Q: What does ML-r2SCAN give for MoW2S6 [Cmcm] (at 300 K)?
A: The isotopically pure lattice thermal conductivity is 87 W/(m K).

Q: What does ML-r2SCAN give for IrLuSr3O6 [R-3c] (at 300 K)?
A: The isotopically pure lattice thermal conductivity is 5.8 W/(m K).

Q: What does ML-r2SCAN give for AlInMg2O5 [R3m] (at 300 K)?
A: The isotopically pure lattice thermal conductivity is 24.6 W/(m K).

Q: What does ML-r2SCAN give for SrYScTe4 [P2/m]?
A: The mean lattice thermal conductivity with one isotope of each element at 300 K by the Boltzmann equation in r2SCAN is 2.91 W/(m K).

Q: What does ML-r2SCAN+U give for nickel(II) molybdate [P-1] (at 300 K)?
A: The isotopically pure lattice thermal conductivity is 5.6 W/(m K).

Q: What does ML-r2SCAN give for NbLi6PO8 [I-42m] (temperature: 300)?
A: The mean lattice thermal conductivity with one isotope of each element at 300 K by the Boltzmann equation in r2SCAN is 6.9 W/(m K).

Q: What does ML-r2SCAN give for HAsO2 [C2] (at 300 K)?
A: The isotopically pure lattice thermal conductivity is 2.13 W/(m K).

Q: What does ML-r2SCAN give for Au2BaO4 [I41/a] (at 300 K)?
A: The isotopically pure lattice thermal conductivity is 12.1 W/(m K).

Q: What does ML-r2SCAN give for KNa5AlAs3 [P21/c]?
A: The mean lattice thermal conductivity with one isotope of each element at 300 K by the Boltzmann equation in r2SCAN is 0.69 W/(m K).

Task: estimate the ML-r2SCAN result for ZnSiAg2TeSe3 [C2221].
Answer: mean lattice thermal conductivity with one isotope of each element at 300 K by the Boltzmann equation in r2SCAN 0.54 W/(m K)

Q: What does ML-r2SCAN+rVV10 give for SrTe2 [P21/c] (at 300 K)?
A: The isotopically pure lattice thermal conductivity is 1.19 W/(m K).

Task: estimate the ML-r2SCAN result for ordered Ba0.5Ca0.5SeO3 [Pmc21].
Answer: mean lattice thermal conductivity with one isotope of each element at 300 K by the Boltzmann equation in r2SCAN 0.94 W/(m K)

Q: What does ML-r2SCAN give for Li6Sn2O7 [C2/c] (at 300 K)?
A: The isotopically pure lattice thermal conductivity is 3.9 W/(m K).

Q: What does ML-r2SCAN give for WCa2BaN4 [P3121] (temperature: 300)?
A: The mean lattice thermal conductivity with one isotope of each element at 300 K by the Boltzmann equation in r2SCAN is 2.75 W/(m K).

Q: What does ML-r2SCAN+rVV10 give for Sn2NdRb3GeS7 [P2/m] (at 300 K)?
A: The isotopically pure lattice thermal conductivity is 0.84 W/(m K).

Task: estimate the ML-r2SCAN result for Er3BeCrS7 [P63] (at 300 K).
Answer: isotopically pure lattice thermal conductivity 2.08 W/(m K)

Q: What does ML-r2SCAN give for RbPO3NH3 [P21/c] (at 300 K)?
A: The isotopically pure lattice thermal conductivity is 1.27 W/(m K).

Q: What does ML-r2SCAN give for Zr6La3SiN2F31 [C2221] (at 300 K)?
A: The isotopically pure lattice thermal conductivity is 1.13 W/(m K).

Task: estimate the ML-r2SCAN result for Sr2BN2Br [R-3m] (at 300 K).
Answer: isotopically pure lattice thermal conductivity 4.5 W/(m K)

Q: What does ML-r2SCAN give for CuMgO2 [Cmmm] (at 300 K)?
A: The isotopically pure lattice thermal conductivity is 20.7 W/(m K).

Task: estimate the ML-r2SCAN+rVV10 result for K4NaLiP18 [P1] (at 300 K).
Answer: isotopically pure lattice thermal conductivity 0.322 W/(m K)

Q: What does ML-r2SCAN+U give for BiCoO5P [P-1] (at 300 K)?
A: The isotopically pure lattice thermal conductivity is 2.95 W/(m K).

Task: estimate the ML-r2SCAN+rVV10 result for MnCsAsSeS7 [C2/c] (at 300 K).
Answer: isotopically pure lattice thermal conductivity 0.97 W/(m K)

Q: What does ML-r2SCAN+rVV10 give for SnYNaO4 [P21] (at 300 K)?
A: The isotopically pure lattice thermal conductivity is 4.3 W/(m K).